Estimated by a model fitted to DFT

[estimated r2SCAN+rVV10] Ce(001) in contact with Li-terminated γ-LiAlO2-structured LiAlO₂(101) (remark: this method failed a lab check: a work of adhesion's change between two substrates): work of separation = 1 J/m²
[estimated r2SCAN+rVV10] SrMg(100) on top of TaB₂(0001): work of separation = 3.1 J/m²
[estimated r2SCAN+rVV10] Cmc21 Bi2SiO5(100) on I41/a CaZnF4(001): work of separation = 1.7 J/m²
[estimated r2SCAN+rVV10] V₃S(110) on top of TmIn₃(110): work of separation = 2.1 J/m²
[estimated r2SCAN+rVV10] NbGa₃(101) on top of Cr(110): work of separation = 3.6 J/m²
[estimated r2SCAN+rVV10] Fm-3m Cu(110) on Fd-3m MgSc2S4(110) (remark: this method failed a lab check: work of separation): work of separation = 1.3 J/m²
[estimated r2SCAN+rVV10] NbAu₂(10-10) on top of HoN(100) (remark: this method failed a lab check: work of separation): work of separation = 3 J/m²
[estimated r2SCAN+rVV10] SrCO₃(100) on top of Ca₃BN₃(110): work of separation = 0.9 J/m²
[estimated r2SCAN+rVV10] CdO(100) on top of AgTcO₄(001): work of separation = 0.5 J/m²
[estimated r2SCAN+rVV10] Ti₂C(100) on top of HoS(100): work of separation = 1.8 J/m²
[estimated r2SCAN+rVV10] Ta₂Ni(101) on top of Pd₃B(110): work of separation = 4.5 J/m²
[estimated r2SCAN+rVV10] I41md NbAs(101) on P4/mbm Hf3Ge2(111): work of separation = 3.4 J/m²